Predictions of a model fitted to DFT for known or invented materials (not calculations):

amorphous (MgO)₀.₄₈₅(SiO₂)₀.₄₈₅(Y₂O₃)₀.₀₃₁; ML-DFT-HSE06 (remark: a learned potential made the glass); estimated band gap including tail states 5.45 eV
β-Al0.5In0.25Ga1.25O3/β-Al1.5In0.5O3 on β-Al0.5Ga1.5O3(010); an ML model of a dielectric-dependent hybrid + spin-orbit coupling (remark: this method failed a lab check); conduction band discontinuity ΔEc (positive if higher in β-Al₁.₅In₀.₅O₃) 0.57 eV